# Learned estimates of DFT results for real and hypothetical materials (not first-principles results)

With ML-r2SCAN+rVV10, we obtain for orthorhombic Ti3B4(001) on top of rhombohedral Ni3S2(10-11), fit 3 (remark: this method failed a lab check) a separation work of 3.08 J/m2.